Calculated results with some random noise added

[approximate HSE06] α-Al2O3 (R-3c), Cl on O's site next to Ge on Al's site: (0/2+) transition level above the valence band = 4.16 eV
[approximate HSE06] 2H-MoS2 (P63/mmc), P on S's site next to a vacancy of S: (−/0) acceptor level above the valence band = -0.19 eV
[approximate HSE06] baddeleyite-type hafnium oxide, In-C pair (In_Hf–C_O) (remark: the host may rearrange around C_O–In_Hf(+5)): (3+/5+) transition level above the valence band = 2.53 eV
[approximate HSE06] hexagonal boron nitride, C-C pair (C_N–C_B): (0/+) donor level above the valence band = 0.33 eV